AgTaO3/PbZrO3 on YInO3(001) was studied in an ML model of a dielectric-dependent hybrid + SOC (remark: this method failed a lab check), where its VBO (AgTaO3 relative to PbZrO3) equals -0.25 eV.
the K0.5Ag0.5NbO3/Ba0.5Ca0.5HfO3 heterojunction grown on SrTiO3(001) was studied in an ML model of a dielectric-dependent hybrid + SOC (remark: this method failed a lab check), where its VBO (K0.5Ag0.5NbO3 relative to Ba0.5Ca0.5HfO3) equals 0.76 eV.
the Sr0.5Ca0.5SnO3/NaSbO3 heterojunction grown on Ca0.5Pb0.5Zr0.5Ge0.5O3(001) was studied in an ML model of a dielectric-dependent hybrid + SOC (remark: this method failed a lab check), where its VBO (Sr0.5Ca0.5SnO3 relative to NaSbO3) equals 0.03 eV.
β-Al1.5In0.25Ga0.25O3/β-Al1.25In0.25Ga0.5O3 on β-Al1.25In0.25Ga0.5O3(−201) was studied in an ML model of a dielectric-dependent hybrid + SOC (remark: this method failed a lab check), where its VBO (β-Al1.5In0.25Ga0.25O3 relative to β-Al1.25In0.25Ga0.5O3) equals -0.07 eV.
the β-Al0.75In0.25GaO3/β-Al0.75Ga1.25O3 heterojunction grown on β-Ga2O3(001) was studied in an ML model of a dielectric-dependent hybrid + SOC (remark: this method failed a lab check), where its VBO (β-Al0.75In0.25GaO3 relative to β-Al0.75Ga1.25O3) equals 0.02 eV.
CaSnO3/BaHf0.25Ti0.75O3 on KTaO3(001) was studied in an ML model of a dielectric-dependent hybrid + SOC (remark: this method failed a lab check), where its VBO (CaSnO3 relative to BaHf0.25Ti0.75O3) equals -0.82 eV.
Within an ML model of a dielectric-dependent hybrid + SOC, the NaNbO3/Na0.5Ag0.5TaO3 heterojunction grown on BaSn0.25Ti0.75O3(001) (remark: this method failed a lab check) is found to have a VBO (NaNbO3 relative to Na0.5Ag0.5TaO3) of -0.20 eV.
the β-Al1.25Ga0.75O3/β-In0.5Ga1.5O3 heterojunction grown on β-Al0.75In0.25GaO3(−201) was studied in an ML model of a dielectric-dependent hybrid + SOC (remark: this method failed a lab check), where its VBO (β-Al1.25Ga0.75O3 relative to β-In0.5Ga1.5O3) equals -0.59 eV.